{"formula": "Ag3GaNaP12", "sg": "P21/c, No. 14", "case": "pair of Na_Ga and Ga_Na antisite defects, charge: 0", "xc": "ML-r2SCAN+rVV10", "antisite pair formation energy (nearby sites) [eV]": 1.2}
{"formula": "ZrCaGeO5", "sg": "P-1, No. 2", "case": "Li at the Ca position (Li_Ca)", "xc": "ML-hybrid DFT (HSE06)", "remark": "further charges may be stable", "acceptor level (0/1-) above E_v [eV]": 1.1}
{"formula": "ZnxCd1−xSe (x = 0.6875)/ZnSe1−xTex (x = 0.625) heterojunction (substrate: InAs(001))", "xc": "ML-HSE06 + spin-orbit coupling", "remark": "this method failed a lab check", "VBO (Zn0.6875Cd0.3125Se relative to ZnSe0.375Te0.625) [eV]": -0.5}
{"formula": "amorphous N59Ta41 oxide", "xc": "ML-r2SCAN with HSE06's shift", "remark": "a learned potential made the glass; this method failed a lab check", "estimated optical band gap E_g from the Tauc plot [eV]": 4.1}